A fitted model's guesses (not first-principles results)

compound	space group	method	room-temperature resistivity [uOhm cm]
monoclinic TiW4C5	No. 12	ML-r2SCAN	36.1
LuNiSi	P63/mmc	ML-r2SCAN	21.4
tetragonal CaPd2B2	No. 139	ML-r2SCAN	20.1
trigonal Si3ScZn2	No. 164	ML-r2SCAN	20.8
Ac3Mn6CoN10	I4mm	ML-r2SCAN	113
tetragonal La5SnPt4	No. 87	ML-r2SCAN	51
orthorhombic CeCuH4	No. 40	ML-r2SCAN	57
orthorhombic VIrB2	No. 62	ML-r2SCAN	51
hexagonal Zr14Fe3Co6Sb4	No. 189	ML-r2SCAN	154
ThCr2Si2-type ScCo2Si2	-	ML-r2SCAN	12.5
monoclinic LaCoAl	No. 12	ML-r2SCAN	74
rhombohedral LaMo3S7	No. 160	ML-PBEsol with spin–orbit coupling	184
Sr2MgPt2	Immm	ML-r2SCAN	12.8
hexagonal ThFe2	No. 194	ML-r2SCAN	74
hexagonal ZrNiZn2	No. 191	ML-r2SCAN	37.3
hexagonal HfFe6Sn6	No. 191	ML-PBEsol	117
orthorhombic AlIn3Ni5C	No. 65	ML-PBEsol	19.0
tetragonal CeThBe4Si4	No. 123	ML-r2SCAN	25.6
orthorhombic Ta9Ni	No. 65	ML-r2SCAN	33.3
tetragonal ordered LaSn2.5Ge0.5	No. 107	ML-r2SCAN	48
tetragonal AuGa	No. 119	ML-r2SCAN	15.6
Sr2Tb3Te6	C2/m	ML-r2SCAN	42.6
tetragonal Li5Te4	No. 87	ML-PBEsol	47
orthorhombic Zr4SiB2	No. 63	ML-r2SCAN	51
orthorhombic Nd2In5Sn	No. 63	ML-r2SCAN	39.7
W3Sn	P4/mmm	ML-r2SCAN	19.4
orthorhombic ScSrPd2	No. 65	ML-r2SCAN	12.0
rhombohedral Ba3Pd7C2	No. 166	ML-r2SCAN	52
monoclinic Nb2AuC	No. 14	ML-PBEsol	42.7
tetragonal MgIr4	No. 87	ML-r2SCAN	41.0
YWMnSi2	I-4m2	ML-PBEsol	51
tetragonal MgP6Zr2	No. 136	ML-r2SCAN	42.5